Estimates from a network trained on simulations for known or invented materials:

With ML-r2SCAN meta-GGA, we obtain for tetragonal Sc₂CuSn₃ in I4₁/amd a lowest plasmon of 14.4 eV.
With ML-r2SCAN meta-GGA, we obtain for Ca2RhAu in R-3m a lowest plasmon of 9.8 eV.
Calculations on trigonal HfMnZn₄ in P312 with ML-r2SCAN meta-GGA yield a lowest plasmon of 14.2 eV.
With ML-r2SCAN meta-GGA, we obtain for monoclinic Al₃Se₂S₂ in C2/m a lowest plasmon of 2.1 eV.
Calculations on tetragonal InGe₃Bi₁₂Rh₄ in I4/mmm with ML-r2SCAN meta-GGA yield a lowest plasmon of 14.8 eV.
With ML-r2SCAN meta-GGA, we obtain for orthorhombic BaCa₁₄Y in Amm2 a lowest plasmon of 5.8 eV.
With ML-r2SCAN meta-GGA, we obtain for monoclinic K₃BaCa₃₂In₁₆ in P2/c a lowest plasmon of 10.0 eV.
With ML-r2SCAN+rVV10, we obtain for In3ScS2 in Pmn21 a lowest plasmon of 13.5 eV.
With ML-r2SCAN meta-GGA, we obtain for tetragonal TaNiIrIn in I-4m2 a lowest plasmon of 15.6 eV.
With ML-r2SCAN meta-GGA, we obtain for orthorhombic TaVSn in Cmme a lowest plasmon of 18.5 eV.
With ML-r2SCAN meta-GGA, we obtain for tetragonal Nb₂CrMn in I4₁/acd a lowest plasmon of 10.8 eV.
Calculations on triclinic CuTa₂Te₆ in P-1 with ML-r2SCAN+rVV10 yield a lowest plasmon of 18.1 eV.
With ML-r2SCAN meta-GGA, we obtain for tetragonal Am₃Mg₂ZnSb₃O₃ in P4/nmm a lowest plasmon of 13.9 eV.
Calculations on orthorhombic LaZnGa₂ in Cmcm with ML-r2SCAN meta-GGA yield a lowest plasmon of 13.2 eV.
With ML-r2SCAN meta-GGA, we obtain for hexagonal Ga₆Pd₃Ru₂W₄ in P-6 a lowest plasmon of 19.1 eV.
Calculations on Ta6HgMoC2 in Cmcm with ML-r2SCAN meta-GGA yield a lowest plasmon of 20.7 eV.
With ML-r2SCAN meta-GGA, we obtain for monoclinic Zr₂Pt₂Au₃Ga in Cm a lowest plasmon of 12.8 eV.
With ML-r2SCAN meta-GGA, we obtain for monoclinic Ti₅CuRu₂Rh₄Au₆ in P2/m a lowest plasmon of 11.3 eV.
With ML-r2SCAN meta-GGA, we obtain for Sc2MgIr3Al4 in Cm a lowest plasmon of 16.9 eV.
With ML-r2SCAN meta-GGA, we obtain for orthorhombic Hf₆MnCr₃Si₂ in Fmm2 a lowest plasmon of 18.2 eV.
Calculations on tetragonal ONi₂Rh in I-4m2 with ML-r2SCAN meta-GGA yield a lowest plasmon of 10.4 eV.
With ML-r2SCAN meta-GGA, we obtain for monoclinic Ba₃Mg₆AlIr₂Pd in Cm a lowest plasmon of 9.6 eV.
With ML-r2SCAN meta-GGA, we obtain for trigonal NaZr₃Te₆ in P-3m1 a lowest plasmon of 3.6 eV.
Calculations on orthorhombic Sc₃Co₂Al₉ in Immm with ML-r2SCAN meta-GGA yield a lowest plasmon of 15.8 eV.